Estimates, from a fitted model

For each compound: ML-estimated bandgap [electronvolts]; ML-estimated highest zone-center phonon frequency [cm⁻¹]
Ca3Bi(PO4)3: 4.1, 1079
Yb2Zr2O7: 3.8, 748
EuRbSbS3: 1.5, 318
ZnSb2: 0.62, 208
Na4Mn1.2Ba2.8Si19: 0.73, 469
K2HgGe3Se8: 2.2, 316
Cu0.224Sb0.096Bi2Se3: 0.67, 188
C8.64B0.36Rb8S: 3.3, 2015
EuCdGeS3.2Se0.8 (Ama2): 2.5, 382
MnBi2I2O11: 2.1, 818
Hg3TeSe2Cl6: 2.6, 323
CaSb2O3Cl2: 3.3, 614
Sr2In2Pt3Se11: 1.2, 233
Tb0.02Nd1.98O3: 4.7, 509
Sn0.97Si0.03S2 (P-3m1): 2.2, 382
Hf0.92Zr0.08Cu2Te2: 0.40, 227